Estimated by a model fitted to DFT

We ran ML-estimated HSE06 on Y on Ga's site next to a vacancy of Ga in wurtzite GaN [P63mc] and found that its binding energy (positive if they attract) (Y_Ga(0) + v_Ga(0) → Y_Ga–v_Ga(0)) is 0.57 eV.
We ran surrogate HSE06 on Sc at a C site next to Sn on the Si site in 4H-SiC and found that its binding energy (attraction positive) for Sc_C(+1) + Sn_Si(0) → Sc_C–Sn_Si(+1) is 0.48 eV.